ML estimates for real and hypothetical materials (not calculations)

LaBe2Cu2As3 (Cm, monoclinic) | ML-r2SCAN meta-GGA | real part of the dielectric function at 633 nm 13.8